Surrogate-model predictions for known or invented materials (not calculations).

Within ML-r2SCAN+U+rVV10, Rb3Mo2Br9 [P1, No. 1] is found to have a bulk elastic modulus of 14.6 GPa.
Within ML-r2SCAN+rVV10 with HSE06 band edges, cubic PbS(100) deposited on zircon-type CaCrO4(100) is found to have a hole barrier from the film into the substrate of 3.47 eV.